Within ML-r2SCAN and HSE06, TlCaAlF6 (Pnma) is found to have an ε(0) of 12.1.